Machine-learning estimates, not calculations

1. monoclinic HfO2, nearest-neighbor pair of silicon at a hafnium site and a Be_Hf substitution: surrogate HSE06 binding energy of the complex formed via Be_Hf(-2) + Si_Hf(0) → Be_Hf–Si_Hf(-2) 0.83 eV
2. 4H-SiC, Ba_Si-V_Si complex: ML-estimated HSE06 binding energy for all-neutral constituents 3.02 eV